Surrogate-model predictions

crystal; functional; work of separation [J/m²]
Ag3Sn(100) with a Ti2GaC(0001) overlayer; ML-estimated r2SCAN+rVV10; 3.6